Compound, Space group, Method, Hole mass [m_e]
RaSr₃Ti₄O₁₂, "P4/mmm, #123", ML-r2SCAN, 1.96
Sr₃AlSb₃, "Pnma, #62", ML-r²SCAN+rVV10, 0.51
Cs₂LuGe₄O₁₀F, "P2₁/m, #11", ML-r2SCAN, 10.7
Si20P3H24SO4, P-1, ML-r²SCAN+rVV10, 5.7
Ag2CrO4, Fd-3m, ML-r2SCAN, 2.27
Ca12H4Si3O16, P21, ML-r2SCAN, 11.7
N₁₆H₁₃BrO, "P1̄, #2", ML-r²SCAN+rVV10, 14.4
SrMg2PN, P21, ML-r2SCAN, 0.87
Cs₂AsOF₅, "C2/m, #12", ML-r2SCAN, 18.0
TRHSe, "P1̄, #2", ML-r2SCAN, 20.3
CaScPuO₆, "P3̄1c, #163", ML-r²SCAN+U, 4.0
Sr2CaMn9Zn3Si15O45, P212121, ML-r²SCAN+U+rVV10, 22.3
Ti₂Co₂SnSe, "P4̄m2, #115", ML-r2SCAN, 1.39
Be15PbSi16As32, I-4, ML-r2SCAN, 0.43
SrMgSbI, "R3m, #160", ML-r²SCAN+rVV10, 0.89
Hg₂P₂Se₇, "Cm, #8", ML-r2SCAN, 1.02